crystal & method & remark & result \\
\hline
In0.375Ga0.625As0.125Sb0.875/AlSb, coherently strained to (001)-oriented InAs0.6875P0.3125 & ML-HSE06 + spin-orbit coupling & this method failed a lab check & hole barrier from In0.375Ga0.625As0.125Sb0.875 into AlSb 0.5 eV \\
Zn3Co on amorphous ZrO2 & ML-r2SCAN & a learned potential made the glass; this method failed a lab check & effective metal work function 3.9 eV \\